Surrogate-model predictions for materials that may not exist:

[ML-r²SCAN+rVV10 shifted to the HSE06 gap] sodium chromium magnesium selenide (NaCrMgSe3) (P21/m): n(0) = 2.68
[ML-r2SCAN] intermetallic Ca2PtZn5 (Cmcm): resistivity × MFP along the best axis = 13.3 ×10⁻¹⁶ Ω m²
[ML-r2SCAN] intermetallic Nb24Zn2In3Ga3 (Pmmm): interband contribution to ε2 at 1.25 eV = 37.5
[ML-r2SCAN] strontium titanium tin oxide (SrTiSnO5) (Pmm2): estimated hydrostatic deformation potential of the gap (dE_g/dlnV) = -2.88 eV
[ML-r2SCAN] Ta2Nb3Mo (Cmmm): average sound velocity = 2.14 km s⁻¹
[ML-r2SCAN] Be3Zr12Hf (P4/mmm): volume-normalized absorption cross section of a small nanosphere in water (700–1350 nm) = 4.06 μm²/μm³
[ML-HSE06] cesium technetium oxide (Cs2Tc4O9) (C2/c): estimated minimum vertical gap between the valence and conduction bands = 2.35 eV
[ML-r²SCAN+rVV10] barium copper antimonide (Ba6CuSb2) (Fm-3m): ρ = 4.99 g/cm^3